A fitted model's guesses for real and hypothetical materials (not calculations):

When K(110) in contact with B-type pentoxide-type Nb2O5(111) is calculated with ML-r2SCAN+rVV10 (remark: this method failed a lab check), the work of separation (WoS) is 1.09 J/m².

When Y(0001) in contact with thortveitite-type Y2Si2O7(111) is calculated with ML-r2SCAN+rVV10 (remark: this method failed a lab check), the work of separation (WoS) is 1.63 J/m².

When Sr(111) on SrMoO4(001) (scheelite structure) is calculated with ML-r2SCAN+rVV10 (remark: this method failed a lab check), the work of separation (WoS) is 1.08 J/m².

We ran ML-r2SCAN+rVV10 on CuZn(110) in contact with N-terminated ε-Fe2N-type Ta2N(0001) (remark: this method failed a lab check) and found that its work of separation (WoS) is 1.69 J/m².

We ran ML-r2SCAN+rVV10 on Mo(110) in contact with B-terminated rhombohedral MoB2-type MoB2(0001) (remark: this method failed a lab check) and found that its work of separation (WoS) is 5.35 J/m².

We ran ML-r2SCAN+rVV10 on AgMg(110) in contact with N-terminated δ-MoN-type MoN(11−20) (remark: this method failed a lab check) and found that its work of separation (WoS) is 1.45 J/m².

We ran ML-r2SCAN+rVV10 on Mo(110) in contact with rock salt-type VN(001) (remark: this method failed a lab check) and found that its work of separation (WoS) is 3.07 J/m².

When Sb(0001) in contact with V-terminated A15-type V3Si(001) is calculated with ML-r2SCAN+rVV10 (remark: this method failed a lab check), the work of separation (WoS) is 2.02 J/m².